Estimates for ideal, clean interfaces

formula, method, remark, result
Fd-3m LuRh2(111)/Pm-3m ThRh3(111) interface, ML-predicted r²SCAN+rVV10, -, interface separation energy 3.71 J/m2
Pnma BaCO3(100)/R-3c InF3(0001) interface, ML-predicted r²SCAN+rVV10, -, interface separation energy 0.7 J/m2
P-3m1 Ta2C(0001)/Pnma LaScO3(100) interface, ML-predicted r²SCAN+rVV10, this method failed a lab check: work of separation, interface separation energy 2.09 J/m2
P-31c Ti3O(0001)/R-3c TeO3(0001) interface, ML-predicted r²SCAN+rVV10, this method failed a lab check: work of separation, interface separation energy 11.7 J/m2
Im-3m Nb(110) on Pm-3m ScPt3(110), ML-predicted r²SCAN+rVV10, -, interface separation energy 5.14 J/m2
Pa-3 PdSb2(100)/Pm-3m YPd3(100) interface, ML-predicted r²SCAN+rVV10, -, interface separation energy 2.56 J/m2
Fm-3m Au(100) on P63/mmc Cd(0001), ML-predicted r²SCAN+rVV10, -, interface separation energy 2 J/m2
P4_12_12 Ti5Si4(101)/Pmn2_1 Ag3PS4(100) interface, ML-predicted r²SCAN+rVV10, this method failed a lab check: work of separation, interface separation energy 2.2 J/m2
I4/mmm TaNi2(001)/Pnma Co2Si(100) interface, ML-predicted r²SCAN+rVV10, -, interface separation energy 5.3 J/m2
Fm-3m TaC(100)/Pnma SrCaGe(101) interface, ML-predicted r²SCAN+rVV10, this method failed a lab check: work of separation, interface separation energy 1.26 J/m2
C2/m NbTe2(20-1)/P6/mmm NbAu2(11-20) interface, ML-predicted r²SCAN+rVV10, -, interface separation energy 1.47 J/m2
I4/mcm Zr2Si(101)/P-1 HfZrO4(110) [baddeleyite (110)] interface, ML-predicted r²SCAN+rVV10, this method failed a lab check: work of separation, interface separation energy 2.12 J/m2
P6_3/mmc TiSe(10-10)/P2_13 PdGa(100) interface, ML-predicted r²SCAN+rVV10, -, interface separation energy 1.22 J/m2
Fm-3m Pt(110)/I4/mcm Pt3Ge(112) interface, ML-predicted r²SCAN+rVV10, -, interface separation energy 4.17 J/m2
P6_3/mmc Os(10-10)/Fm-3m K2Se(110) interface, ML-predicted r²SCAN+rVV10, this method failed a lab check: work of separation, interface separation energy 1.17 J/m2
Pnma Cr3C(010)/P-3m1 CaI2(0001) interface, ML-predicted r²SCAN+rVV10, this method failed a lab check: work of separation, interface separation energy 0.38 J/m2
Pm-3m RuAl(100)/P-6m2 MoP(10-11) interface, ML-predicted r²SCAN+rVV10, -, interface separation energy 5.09 J/m2
P6_3/mmc Re(10-10)/Fm-3m Pt(100) interface, ML-predicted r²SCAN+rVV10, -, interface separation energy 5.7 J/m2
I4/mmm SrGa4(101) on P63/mmc Ti3Al(10-10), ML-predicted r²SCAN+rVV10, -, interface separation energy 3.15 J/m2
P4/mmm SrNb4O6(001) on Pm-3m Pd3Sn(100), ML-predicted r²SCAN+rVV10, -, interface separation energy 1.92 J/m2
P4_2/ncm AuBr(001)/Pn-3m Ag2O(100) interface, ML-predicted r²SCAN+rVV10, -, interface separation energy 0.62 J/m2
P6_3/mmc PtSb(10-10)/I-42d CdSnP2(110) interface, ML-predicted r²SCAN+rVV10, this method failed a lab check: work of separation, interface separation energy 1.34 J/m2
Fddd TiSi2(111) on Pnnm InS(010), ML-predicted r²SCAN+rVV10, this method failed a lab check: work of separation, interface separation energy 1.26 J/m2
P6/mmm SrAg5(11-21)/Pnnm FeP2(001) interface, ML-predicted r²SCAN+rVV10, this method failed a lab check: work of separation, interface separation energy 2.04 J/m2
P6_3/mmc Ti(10-10)/I4/mcm TiSb2(110) interface, ML-predicted r²SCAN+rVV10, -, interface separation energy 3.28 J/m2
Mo(110)–OsB2(210) interface, ML-predicted r²SCAN+rVV10, "this method has passed no lab check, and failed one on pairs that react", work of interfacial separation per unit area 4.55 J/m2
Pm-3m YMg(100)/P4/mbm V3B2(100) interface, ML-predicted r²SCAN+rVV10, -, interface separation energy 3.2 J/m2
Pm-3m PbTiO3(100)/P-3m1 CaMg2Bi2(0001) interface, ML-predicted r²SCAN+rVV10, -, interface separation energy 1.34 J/m2
P4/nmm LaOBr(001)/Pm-3m CsPbBr3(100) interface, ML-predicted r²SCAN+rVV10, -, interface separation energy 0.31 J/m2
Pnma Co2Si(001) on Fd-3m ZnAl2S4(110), ML-predicted r²SCAN+rVV10, this method failed a lab check: work of separation, interface separation energy 1.71 J/m2
Fd-3m LaNi2(110) on Fm-3m Li2Se(110), ML-predicted r²SCAN+rVV10, this method failed a lab check: work of separation, interface separation energy 0.95 J/m2
P3_121 Se(10-10)/I4_1/a SrAu2O4(110) interface, ML-predicted r²SCAN+rVV10, -, interface separation energy 1.73 J/m2